These calculated values have been blurred a little, so none is exact.

Applied to the nitrogen-nitrogen pair (N$_\text{O}$–N$_\text{O}$) in ferroelectric orthorhombic hafnia, approximate r2SCAN gives the E$_b$ (N$_\text{O}$′ + N$_\text{O}$′ → (N$_\text{O}$-N$_\text{O}$)′′, energy cost of separating the pair) as about -0.67 eV.
The approximate HSE06 number for the E$_b$ (E$_F$ at the VBM, energy cost of separating the pair) of La on Al's site next to interstitial H in α-Al2O3 (R-3c) (remark: the host may rearrange around La_Al–H_i(+3)) is about -0.2 eV.
In this work, the E$_b$ (E$_F$ at the CBM, energy cost of separating the pair) for the phosphorus-oxygen pair (P$_\text{Se}$–O$_\text{Se}$) in 2H-tungsten diselenide at the approximate HSE06 level is -0.1 eV.
For the vacancy-antimony pair (v$_\text{O}$–Sb$_\text{Ge}$) in rutile germania, approximate r2SCAN gives the E$_b$ (Sb$_\text{Ge}^{•}$ + v$_\text{O}^{×}$ → (Sb$_\text{Ge}$-v$_\text{O}$)$^{•}$, energy cost of separating the pair) as about 1.0 eV.
Entry for the yttrium-aluminum pair (Y$_\text{Hf}$–Al$_\text{Hf}$) in ordered Hf$_{0.5}$Zr$_{0.5}$O$_2$ (Pc, atomically ordered alloy): approximate PBE0 E$_b$ (Al$_\text{Hf}$′ + Y$_\text{Hf}$′ → (Al$_\text{Hf}$-Y$_\text{Hf}$)′′, energy cost of separating the pair) = 0.24 eV.
With approximate PBE0, the E$_b$ (Ba$_\text{Hf}$′′ + Ta$_\text{Hf}$′ → (Ba$_\text{Hf}$-Ta$_\text{Hf}$)′′′, energy cost of separating the pair) for Ba on Hf's site next to Ta on Hf's site in monoclinic HfO2 (P21/c) is -0.3 eV.
At the approximate PBE0 level, the E$_b$ (C$_\text{O}^{••••}$ + F$_\text{O}^{•}$ → (C$_\text{O}$-F$_\text{O}$)$^{•••••}$, energy cost of separating the pair) for C on O's site next to F on O's site in monoclinic HfO2 (P21/c) (remark: C_O–F_O(+5) may not be converged) is -0.89 eV.
If you need the E$_b$ (Ti$_\text{Zr}^{×}$ + v$_\text{Zr}$′′ → (Ti$_\text{Zr}$-v$_\text{Zr}$)′′, energy cost of separating the pair) for Ti on Zr's site next to a vacancy of Zr in monoclinic ZrO2 (P21/c) (remark: the host may rearrange around Ti_Zr–v_Zr(-2); Ti_Zr–v_Zr can rearrange into a lower defect; the host may rearrange around v_Zr(-2); v_Zr can rearrange into a lower defect), approximate r2SCAN gives about 0.6 eV.
